Surrogate-model predictions for known or invented materials:

When the 4H-SiC(0001)/LaZn interface is calculated with ML-r2SCAN, the energy per unit interface area is 1.38 J m⁻².
When amorphous Si39Se61 is calculated with ML-r2SCAN+D3 (remark: a learned potential made the glass), the energy of formation is -0.36 eV/atom.
When CoGaTaS$_{5}$ (No. 2) is calculated with ML-r2SCAN+rVV10, the κ$_{L}$ (avg., isotopically pure, 300 K, r2SCAN-BTE) is 5.0 W/m·K.
When Cu$_{2}$CdMnCl$_{4}$ (No. 121) is calculated with ML-r2SCAN, the electronic dielectric permittivity ε$_{el}$ (r2SCAN meta-GGA) is 4.27.
When the baryte-type BaSO$_{4}$(001)/Pb(001) interface is calculated with ML-r2SCAN+rVV10 with HSE06 band edges, the electron injection barrier is 4.00 eV.
When MnSeO$_{4}$ (No. 5) is calculated with ML-r2SCAN, the CBM effective mass is 0.57 m₀.
We ran ML-r2SCAN on the (210) face of KInMo$_{2}$O$_{8}$ (No. 13) and found that its γ$_{surf}$ is 0.41 J m⁻².
We ran an ML model of the study of a defect (r2SCAN, against HSE06's band edges) on N on O's site in GeNb2O6 (C2/c) (remark: further charges may be stable) and found that its defect formation energy at mid-gap under the most favorable growth conditions is 1.89 eV.
When the (11$\bar{2}$0) face of Cs$_{6}$Cd$_{2}$CaI$_{12}$ (No. 148) is calculated with ML-r2SCAN, the ionization potential is 5.50 eV.
We ran ML-r2SCAN on Na2CaHfH8 (I-4) and found that its CBM effective mass is 0.93 m₀.
We ran ML-r2SCAN on Ca$_{21}$Hf$_{7}$Co$_{5}$Rh$_{29}$ (No. 57) and found that its predicted band gap E$_{g}$ is 0.00 eV.
When the NiBr$_{2}$ bilayer is calculated with ML-r2SCAN+rVV10 (remark: this method failed a lab check), the ideal work of separation is 0.220 J m⁻².
When the junction between β-(Al$_{x}$In$_{1-x}$)$_{2}$O$_{3}$ (x = 0.75) and β-(Al$_{x}$Ga$_{1-x}$)$_{2}$O$_{3}$ (x = 0.25) on a (001) β-Al$_{0.5}$Ga$_{1.5}$O$_{3}$ substrate is calculated with an ML model of a dielectric-dependent hybrid + spin-orbit coupling (remark: this method failed a lab check), the barrier height for electrons going from β-Al$_{1.5}$In$_{0.5}$O$_{3}$ to β-Al$_{0.5}$Ga$_{1.5}$O$_{3}$ is -0.37 eV.
We ran ML-r2SCAN+rVV10 with HSE06 band edges on a NbB$_{2}$(11$\bar{2}$0) contact to KNbO$_{3}$(010) (remark: this method failed a lab check) and found that its electron injection barrier is -0.09 eV.
When tetragonal AgLa₂MnN₅Ta₂Zn₂ (P4̄m2, No. 115) is calculated with ML-r2SCAN, the bulk modulus B$_{0}$ is 147 GPa.
We ran ML-r2SCAN on the (001) surface of Lu3NbO7 (C2221) (from the bulk band edges) and found that its ionization potential is 5.22 eV.